Neural-network predictions (not calculations)

With ML-r2SCAN, we obtain for Ag₂Au₅Mn₃PdSr₂ [I4/mmm, #139] an estimated E_g of 0.00 eV.
Calculations on IrK₂Na₂O₄ [P2₁/c, #14] with ML-r2SCAN yield an estimated E_g of 1.12 eV.
With ML-r2SCAN, we obtain for As₃Cu₃Mn₃P [Pccm, #49] an estimated E_g of 0.00 eV.
Calculations on Ba₃In₂Sb₄ [C2/m, #12] with ML-r2SCAN+rVV10 yield an estimated E_g of 0.00 eV.